According to ML-r²SCAN, TiO_x-inserted amorphous SiO$_2$/HfO$_2$ (remark: a learned potential made the glass; this method failed a lab check; the HfO2 is largely crystalline) has a V$_t$ shift of -0.09 V.
According to ML-r²SCAN, amorphous SiO2/HfO2 with an oxide layer of 75% Ce and 25% Zr (remark: a learned potential made the glass; this method failed a lab check; the HfO2 is largely crystalline) has a V$_t$ shift of -0.44 V.
According to ML-r²SCAN, a-SiO$_2$/(Be,Mg)O$_x$/a-HfO$_2$ (Be:Mg = 50:50 in the interlayer) (remark: a learned potential made the glass; this method failed a lab check; the HfO2 is largely crystalline) has a V$_t$ shift of -0.15 V.
At the ML-r²SCAN level, a-SiO$_2$/(Ga,Ce)O$_x$/a-HfO$_2$ (Ga:Ce = 75:25 in the interlayer) (remark: a learned potential made the glass; this method failed a lab check; the HfO2 is largely crystalline) shows a V$_t$ shift of -0.11 V.